A fitted model's guesses for possibly hypothetical materials (not simulated directly)

Calculations on a (112)-oriented surface of tetragonal BaSr$_2$GaS$_4$F in #140 (from the bulk band edges) with ML-r2SCAN yield an ionization potential of 5.04 eV. With ML-r²SCAN+rVV10, we obtain for a (001)-oriented surface of triclinic As (arsenic) in #2 (from the bulk band edges) an ionization potential of 5.02 eV. Calculations on a (100)-oriented surface of triclinic Rb$_{16}$W$_7$O$_{29}$ (rubidium tungsten oxide) in #1 (from the bulk band edges) with ML-r2SCAN yield an ionization potential of 4.41 eV. Calculations on a (011)-oriented surface of X1-LSO (from the bulk band edges) with ML-HSE06 yield an ionization potential of 7.70 eV. With ML-r2SCAN, we obtain for a (111)-oriented surface of monoclinic CaV$_2$O$_6$ (calcium metavanadate) in #12 (from the bulk band edges) an ionization potential of 8.12 eV. With ML-r²SCAN+rVV10, we obtain for a (110)-oriented surface of monoclinic CsPbCuS$_2$ (cesium lead copper sulfide) in #13 (from the bulk band edges) an ionization potential of 3.42 eV. With ML-r2SCAN, we obtain for a (10-10)-oriented surface of hexagonal LiY$_3$SiS$_7$ in #173 (from the bulk band edges) an ionization potential of 5.75 eV. Calculations on a (010)-oriented surface of orthorhombic BaV$_2$O$_5$ (barium vanadium oxide) in #59 (from the bulk band edges) with ML-r²SCAN+U yield an ionization potential of 4.71 eV. Calculations on the (100) surface of TiO(SeO4)·H2O in P212121 (from the bulk band edges) with ML-HSE06 yield an ionization potential of 9.21 eV. With ML-HSE06, we obtain for a (21-1)-oriented surface of triclinic C$_{10}$H$_5$ClO$_3$ in #2 (from the bulk band edges) an ionization potential of 6.29 eV. With ML-r²SCAN+rVV10, we obtain for the (11-26) surface of GeAsTe3 in R-3 (from the bulk band edges) an ionization potential of 4.92 eV. With ML-r2SCAN, we obtain for a (001)-oriented surface of monoclinic Ca$_6$Nb$_3$Si$_6$N$_{17}$ in #15 (from the bulk band edges) an ionization potential of 4.89 eV. Calculations on a (31-1)-oriented surface of monoclinic Sr$_2$Sn$_3$O$_8$ (strontium tin oxide) in #12 (from the bulk band edges) with ML-r2SCAN yield an ionization potential of 6.71 eV. With ML-HSE06, we obtain for a (001)-oriented surface of monoclinic SrCa$_2$ZnF$_8$ (strontium calcium zinc fluoride) in #10 (from the bulk band edges) an ionization potential of 8.70 eV. Calculations on a (20-1)-oriented surface of monoclinic K$_2$SnAs$_2$S$_7$ in #5 (from the bulk band edges) with ML-HSE06 yield an ionization potential of 5.77 eV. With ML-r²SCAN+rVV10, we obtain for the (11-1) surface of C4H4N4O2Zn in P21/c (from the bulk band edges) an ionization potential of 7.42 eV. With ML-r²SCAN+rVV10, we obtain for a (112)-oriented surface of tetragonal MgZnSe$_2$ (magnesium zinc selenide) in #115 (from the bulk band edges) an ionization potential of 6.26 eV. With ML-HSE06, we obtain for the (11-2) surface of Cs3UF6 in C2/m (from the bulk band edges) an ionization potential of 2.66 eV. Calculations on the (100) surface of Pr2GeO5 in P21/c (from the bulk band edges) with ML-HSE06 (remark: 4f levels left out) yield an ionization potential of 6.42 eV. Calculations on a (001)-oriented surface of tetragonal Zn$_2$ZrO$_4$ (zinc zirconium oxide) in #95 (from the bulk band edges) with ML-HSE06 yield an ionization potential of 7.15 eV. With ML-HSE06, we obtain for a (010)-oriented surface of orthorhombic CsMoTcO$_7$ (cesium molybdenum technetium oxide) in #31 (from the bulk band edges) an ionization potential of 8.06 eV. Calculations on a (001)-oriented surface of tetragonal K$_4$OCl$_2$ in #139 (from the bulk band edges) with ML-r²SCAN+rVV10 yield an ionization potential of 2.54 eV. Calculations on a (0001)-oriented surface of trigonal Sr$_3$ZnNb$_2$O$_9$ (strontium zinc niobate) in #164 (from the bulk band edges) with ML-HSE06 yield an ionization potential of 5.55 eV. Calculations on a (31-1)-oriented surface of monoclinic PbGd$_8$O$_{13}$ (lead gadolinium oxide) in #11 (from the bulk band edges) with ML-HSE06 yield an ionization potential of 5.42 eV. Calculations on a (110)-oriented surface of orthorhombic MgP$_2$ (magnesium phosphide) in #33 (from the bulk band edges) with ML-r2SCAN yield an ionization potential of 4.99 eV. With ML-r²SCAN+rVV10, we obtain for the (211) surface of ZnIn2SeS3 in P2/m (from the bulk band edges) an ionization potential of 6.47 eV. With ML-HSE06, we obtain for a (110)-oriented surface of monoclinic LiCrSi$_2$O$_6$ in #15 (from the bulk band edges) an ionization potential of 8.09 eV. Calculations on a (11-2)-oriented surface of monoclinic Y$_2$TiVO$_6$ (yttrium titanium vanadium oxide) in #14 (from the bulk band edges) with ML-r²SCAN+U yield an ionization potential of 3.74 eV. Calculations on a (001)-oriented surface of tetragonal HgCdS$_2$ (mercury cadmium sulfide) in #115 (from the bulk band edges) with ML-HSE06 yield an ionization potential of 6.12 eV. Calculations on a (0001)-oriented surface of rhombohedral Ca$_3$GeAs$_3$ in #148 (from the bulk band edges) with ML-HSE06 yield an ionization potential of 3.48 eV. Calculations on the (001) surface of TeO2 in Pmc21 (from the bulk band edges) with ML-HSE06 yield an ionization potential of 7.20 eV. With ML-HSE06, we obtain for a (1-10)-oriented surface of triclinic C$_2$H$_5$NaN$_3$O$_3$PSe$_2$ in #2 (from the bulk band edges) an ionization potential of 6.24 eV.